Machine-learning estimates, not calculations

film of Zr5Si3(10-10) [P63/mcm] on Li2Te(110) [Fm-3m] / ML-estimated r2SCAN+rVV10 (remark: this method failed a lab check: work of separation) / work of separation 1.41 J/m²
film of ScRh3(100) [Pm-3m] on Cs(100) [Im-3m] / ML-estimated r2SCAN+rVV10 / work of separation 1.44 J/m²
RuAl(110) on CoSi(110) (FeSi structure) / ML-estimated r2SCAN+rVV10 (remark: this method has passed no lab check, and failed one on pairs that react) / work of separation 3.79 J/m²
film of Au(111) [Fm-3m] on GeO2(10-10) [P3121] / ML-estimated r2SCAN+rVV10 (remark: this method failed a lab check: work of separation) / work of separation 1.48 J/m²
Pm-3m AuZn(110) on C2/m NbSb2(20-1) / ML-estimated r2SCAN+rVV10 / work of separation 1.37 J/m²
film of Sc4C3(110) [I-43d] on MgWO4(110) [P2/c] / ML-estimated r2SCAN+rVV10 / work of separation 3.25 J/m²
film of TiSi2(111) [Fddd] on TaN(11-20) [P-6m2] / ML-estimated r2SCAN+rVV10 / work of separation 3.01 J/m²
Fm-3m LaMg3(100) on P4/mmm NbRu(110) / ML-estimated r2SCAN+rVV10 / work of separation 2.62 J/m²
film of Ag2BaGeS4(110) [I-42m] on SrCaSi(101) [Pnma] / ML-estimated r2SCAN+rVV10 / work of separation 1.57 J/m²
film of SnNb2O6(100) [C2/c] on BaTiO3(010) [Amm2] / ML-estimated r2SCAN+rVV10 / work of separation 0.54 J/m²
Na(110) on Si-terminated A15-type Mo3Si(110) / ML-estimated r2SCAN+rVV10 (remark: this method has passed no lab check, and failed one on pairs that react) / work of separation 1.45 J/m²
film of GaAs(100) [F-43m] on HfSe3(001) [P21/m] / ML-estimated r2SCAN+rVV10 / work of separation 0.44 J/m²
film of Os(10-11) [P63/mmc] on BAs(110) [F-43m] / ML-estimated r2SCAN+rVV10 (remark: this method failed a lab check: work of separation) / work of separation 3.45 J/m²
film of V8N(100) [P42/mnm] on NiAs(10-11) [P63/mmc] / ML-estimated r2SCAN+rVV10 / work of separation 4.29 J/m²
TiAl(101) on B-terminated aluminium diboride-type AlB2(0001) / ML-estimated r2SCAN+rVV10 (remark: this method has passed no lab check, and failed one on pairs that react) / work of separation 4.25 J/m²
film of VRh3(100) [Pm-3m] on HfW2(100) [Fd-3m] / ML-estimated r2SCAN+rVV10 / work of separation 5.55 J/m²
film of Ba2PCl(0001) [R-3m] on SiO2(10-10) [P3221] / ML-estimated r2SCAN+rVV10 / work of separation 1.5 J/m²
film of RuO2(100) [P42/mnm] on SnO2(110) [P42/mnm] / ML-estimated r2SCAN+rVV10 (remark: this method failed a lab check: work of separation) / work of separation 1.06 J/m²
film of YZn(100) [Pm-3m] on Mo2C(101) [Pbcn] / ML-estimated r2SCAN+rVV10 / work of separation 3.83 J/m²
film of CaCN2(01-12) [R-3m] on Ca2Ta2O7(110) [Fd-3m] / ML-estimated r2SCAN+rVV10 / work of separation 0.9 J/m²
film of Hf5Te4(110) [I4/m] on Ga(100) [Cmce] / ML-estimated r2SCAN+rVV10 / work of separation 1.16 J/m²
Al3Sc(111) on TiB(101) (FeB structure) / ML-estimated r2SCAN+rVV10 (remark: this method has passed no lab check, and failed one on pairs that react) / work of separation 3.29 J/m²
film of YCu5(10-10) [P6/mmm] on Ge4As2Te7(0001) [R-3m] / ML-estimated r2SCAN+rVV10 (remark: this method failed a lab check: work of separation) / work of separation 1.57 J/m²
TiN(001) on aluminium diboride-type MgB2(10−11) / ML-estimated r2SCAN+rVV10 (remark: this method has passed no lab check, and failed one on pairs that react) / work of separation 1.98 J/m²